Estimates from a network trained on simulations for possibly hypothetical materials.

crystal & symmetry & functional & predicted band gap [eV] \\
\hline
Cu₅Sc₃In₂O₁₀ & C2/m, No. 12 & ML-HSE & 2.9 \\